formula & symmetry & theory & formation energy per atom [eV/atom] \\
\hline
ZnInGaSbPS & Cm & ML-r2SCAN meta-GGA & -0.46 \\